Task: estimate the ML-r2SCAN+rVV10 result for the TiS2/1L-MoSe2 contact.
Answer: rigid work of separation 0.3 J m-2

Task: estimate the ML-r2SCAN+D4 result for LiZn4P11 in F-43m.
Answer: E_f -0.2 eV/atom

Task: estimate the ML-r2SCAN+rVV10 result for the (100) surface of BaRu2Sb2 in I4/mmm.
Answer: surface energy 1.2 J m-2

Task: estimate the ML-r2SCAN+rVV10 result for amorphous Si56Zr20B20Li4 oxide (remark: a learned potential made the glass).
Answer: Young's modulus E 60 GPa

Task: estimate the ML-PBEsol+SOC result for orthorhombic Au4Mn in Immm, No. 71.
Answer: resistivity ρ at 300 K 8 μΩ·cm

Task: estimate the ML-DFT-r2SCAN result for Ga in dilute solid solution in cubic Ir in Fm-3m, No. 225.
Answer: dissolution energy from the elemental solute -0.5 eV

Task: estimate the ML-DFT-HSE06 result for monoclinic BeBi2O6V in P2_1/c, No. 14.
Answer: estimated energy gap 2.5 eV

Q: What does ML-r2SCAN+U give for monoclinic NbO4Ti in C2/m, No. 12?
A: The effective mass (holes) is 5 m_e.

Q: What does ML-r2SCAN+rVV10 give for Mg3(BO3)(OH)2Cl in Pm?
A: The G-modulus is 35 GPa.

Q: What does ML-DFT-HSE06 give for orthorhombic MgNiO4Si in Imma, No. 74?
A: The estimated energy gap is 5.1 eV.

Q: What does ML-r2SCAN with HSE06 band edges give for a missing S atom in orthorhombic AlCuMg2S4 in Pbam, No. 55 (in the growth environment that most promotes this defect) (remark: further charges may be stable)?
A: The E_form (E_F at midgap) is 2.9 eV.

Q: What does ML-PBE0 give for cubic Ca2LuO6Sb in Fm-3m, No. 225?
A: The estimated energy gap is 6.0 eV.

Q: What does ML-HSE06+SOC give for the Ge–Si0.59375Ge0.40625 heterointerface on a (001) Si0.84375Ge0.15625 substrate (remark: this method failed a lab check)?
A: The CBO (second layer relative to the first layer) is -0.2 eV.

Q: What does ML-r2SCAN+rVV10 with HSE06 band edges give for Pmc21 ScAlN2(110) [wurtzite (10-10)] on Pnma SrHfO3(010)?
A: The VBO (film relative to the substrate) is 1.5 eV.

Q: What does ML-DFT-HSE06 give for a neutral missing O atom in trigonal Cs24LaO48Pr7Sb16 in P-3m1, No. 164 (under oxygen-rich conditions)?
A: The E_form is 3.5 eV.

Q: What does ML-r2SCAN+rVV10 with HSE06 band edges give for BaSnO3(110) (Pm-3m) covered by AlP(110) (F-43m)?
A: The VBO (film relative to the substrate) is 2.5 eV.

Q: What does ML-r2SCAN, quasi-harmonic to first order give for Ta4Li3Zn4C2 in P-3m1?
A: The mean linear thermal expansion coefficient at 300 K from r2SCAN is 13 ×10⁻⁶ K⁻¹.

Q: What does ML-DD-RSH-CAM give for a missing N atom in orthorhombic GeN2Si2 in Cmc2_1, No. 36 (remark: further charges may be stable)?
A: The donor level (+/0) above E_v is 1.5 eV.

Q: What does ML-HSE06+SOC give for the AlAs0.9375P0.0625–In0.125Al0.125Ga0.75P heterointerface on a (001) GaAs0.1875Sb0.8125 substrate (remark: this method failed a lab check)?
A: The VBO (first layer relative to the second layer) is -0.2 eV.

Q: What does ML-r2SCAN+D3 give for a-AsSbTe (atomic ratio As:Sb:Te = 26:21:53) (remark: a learned potential made the glass)?
A: The formation energy is 0.1 eV/atom.

Q: What does ML-r2SCAN+rVV10 give for C20H16N6O8S2 in P-1?
A: The effective mass (holes) is 8 m_e.

Task: estimate the ML-DFT-PBEsol result for tetragonal Co2Pt3 in I4/mmm, No. 139.
Answer: resistivity ρ at 300 K 4.4 μΩ·cm

Task: estimate the ML-DFT-HSE06 result for a (1 0 0)-oriented surface of monoclinic CoNbO4 in C2/m, No. 12 (from the bulk band edges).
Answer: VBM depth below vacuum 10.4 eV

Task: estimate the ML model of a learned potential result for a-Ga–Al–O–N (35.1 at.% Ga, 8.8 at.% Al, 36.4 at.% O and 19.6 at.% N).
Answer: density 4.2 g/cm3

Task: estimate the ML-DFT-r2SCAN result for monoclinic N7P3Sr3 in P2/c, No. 13 (remark: without LO-TO splitting).
Answer: highest Γ-point phonon frequency 1148 cm-1

Task: estimate the ML-HSE06 on a learned potential's paths result for Ba interstitial migration in tetragonal Ba3O7Ti2 in I4/mmm, No. 139 (ion charge: 2, path: the easiest).
Answer: migration barrier E_m 0.9 eV

Q: What does ML-DFT-r2SCAN give for rhombohedral SSb2Se2 in R3m, No. 160?
A: The E_f is -0.3 eV/atom.

Task: estimate the ML-r2SCAN, quasi-harmonic to first order result for tetragonal Al4O16P3V in I4_1md, No. 109.
Answer: mean linear thermal expansion coefficient at 300 K from r2SCAN 4 ×10⁻⁶ K⁻¹

Q: What does ML-r2SCAN on a learned potential's paths give for Mn diffusion via vacancies in cubic Mn3Nb in Pm-3m, No. 221 (path: the easiest)?
A: The migration barrier E_m is 0.7 eV.

Task: estimate the ML-DFT-r2SCAN result for Er5Ga3 on InGaAs2(001).
Answer: specific interfacial energy -1.4 J m-2

Task: estimate the ML model of the study of a defect (r2SCAN+rVV10, against HSE06's band edges) result for a Cu-on-As substitution in monoclinic AsS2 in C2/m, No. 12 (remark: further charges may be stable).
Answer: ΔH_f of the defect at E_F = E_VBM + E_g/2 in its most favorable growth limit 0.4 eV

Task: estimate the ML-DFT-r2SCAN result for a-Bi–In–Ba–O (19.1 at.% Bi, 14.6 at.% In, 7.9 at.% Ba and 58.4 at.% O) (remark: a learned potential made the glass).
Answer: static dielectric constant 17